ML-r2SCAN+U gives Ba2Sr2Mn3O10 [P63mc] an isochoric specific heat at 298 K of 0.436 J/(g K).
ML-r2SCAN+rVV10 gives KVH₁₄C₇N₆O₉ [P23] an isochoric specific heat at 298 K of 1.05 J/(g K).
ML-r2SCAN+rVV10 gives Na₂SiS₃ [Cmc2₁] an isochoric specific heat at 298 K of 0.777 J/(g K).
ML-r2SCAN+rVV10 predicts that C14H9CuN6S [P-1] has an isochoric specific heat at 298 K of 0.880 J/(g K).
ML-r²SCAN gives Li₂CdSnS₄ [Pmn2₁] an isochoric specific heat at 298 K of 0.478 J/(g K).
ML-r²SCAN predicts that Zn₃Cu₆Ge₅Se₃S₁₂ [P3] has an isochoric specific heat at 298 K of 0.423 J/(g K).
ML-r²SCAN predicts that Co₃PtN [Pm3̄m] has an isochoric specific heat at 298 K of 0.274 J/(g K).
ML-r²SCAN predicts that Ca₃Ta₆Sb₄P₂Pt₃F₆ [P1] has an isochoric specific heat at 298 K of 0.221 J/(g K).
ML-r²SCAN predicts that Mg₁₂Be₁₇O₂₉ [F4̄3m] has an isochoric specific heat at 298 K of 0.962 J/(g K).
ML-r²SCAN predicts that CdFe₃O₄ [Cm] has an isochoric specific heat at 298 K of 0.479 J/(g K).
ML-r²SCAN predicts that SiAsSe [P1̄] has an isochoric specific heat at 298 K of 0.368 J/(g K).
ML-r²SCAN gives Ru₂AlGe [P4/mmm] an isochoric specific heat at 298 K of 0.301 J/(g K).
ML-r²SCAN gives Mn₃S₄ [R3̄] an isochoric specific heat at 298 K of 0.545 J/(g K).
ML-r2SCAN+U predicts that Pd(PO₄)F [C2/c] has an isochoric specific heat at 298 K of 0.530 J/(g K).
ML-r2SCAN+rVV10 gives IrSe₆I₃ [R3̄c] an isochoric specific heat at 298 K of 0.228 J/(g K).
ML-r²SCAN predicts that Cd₄Ga₆O₁₂Te [I4̄3m] has an isochoric specific heat at 298 K of 0.377 J/(g K).